Machine-learning estimates, not calculations

At the ML-HSE06 level, the lanthanum–lithium complex (La(Zr)–Li(i)) in monoclinic ZrO2 (P21/c, #14) (remark: shallow levels aren't counted) shows an ε(+/0) − E_v of 0.6 eV.
At the ML-estimated HSE06 level, the carbon–tungsten complex (C(O)–W(Hf)) in orthorhombic HfO2 (Pca21, #29) (remark: shallow levels aren't counted) shows an ε(4-/6-) − E_v of 5.65 eV.
At the ML-predicted HSE06 level, the tantalum–fluorine complex (Ta(Hf)–F(i)) in monoclinic HfZrO4 (Pc, #7) (chemically ordered alloy) (remark: shallow levels aren't counted) shows an ε(4-/5-) − E_v of 5.52 eV.
At the estimated HSE06 level, the chlorine–zinc complex (Cl(C)–Zn(C)) in 4H-SiC (remark: shallow levels aren't counted) shows an ε(+/0) − E_v of 2.51 eV.
According to ML-estimated HSE06, the manganese–yttrium complex (Mn(Al)–Y(Al)) in wurtzite AlN (P63mc, #186) (remark: shallow levels aren't counted) has an ε(+/0) − E_v of 1.33 eV.
According to surrogate HSE06, P on Zn's site next to Sn on In's site in InGaZnO4 (P2/m) (an ordered alloy) (remark: shallow levels aren't counted) has an ε(4+/2+) − E_v of 2.02 eV.
At the ML-predicted HSE06 level, Mg on Al's site next to Mg on Al's site in α-Al2O3 (R-3c) (remark: shallow levels aren't counted) shows an acceptor ionization energy (0/-) of 0.9 eV.
According to estimated HSE06, the iodine–indium complex (I(Si)–In(Si)) in c-Si (remark: shallow levels aren't counted) has an ε(2+/+) − E_v of 0.71 eV.
At the surrogate HSE06 level, the magnesium–fluorine complex (Mg(Si)–F(i)) in hafnon (HfSiO4) (remark: shallow levels aren't counted) shows an ε(-/2-) − E_v of 2.29 eV.
According to ML-HSE06, Ti on Y's site next to interstitial Ni in cubic Y2O3 (Ia-3) (remark: shallow levels aren't counted) has an ε(+/0) − E_v of 3.78 eV.
At the ML-predicted HSE06 level, the tellurium–hydrogen complex (Te(O)–H(i)) in bixbyite In2O3 (remark: shallow levels aren't counted) shows an ε(5+/3+) − E_v of 0.49 eV.
According to ML-predicted HSE06, Lu on Si's site next to N on O's site in α-quartz SiO2 (P3221) (remark: shallow levels aren't counted) has an ε(-/2-) − E_v of 5.28 eV.
At the ML-HSE06 level, the carbon–antimony complex (C(O)–Sb(Sn)) in cassiterite (SnO2) (remark: shallow levels aren't counted) shows an ε(3+/0) − E_v of 2.08 eV.
At the surrogate HSE06 level, the bromine–carbon complex (Br(N)–C(B)) in h-BN (remark: shallow levels aren't counted) shows an ε(3+/2+) − E_v of 1.3 eV.
According to estimated HSE06, the chlorine–fluorine complex (Cl(i)–F(i)) in wurtzite GaN (remark: shallow levels aren't counted) has an ε(-/2-) − E_v of 3.03 eV.
At the ML-predicted HSE06 level, the selenium–silicon complex (Se(O)–Si(Ti)) in anatase (TiO2) (remark: shallow levels aren't counted) shows an ε(6+/4+) − E_v of 1.38 eV.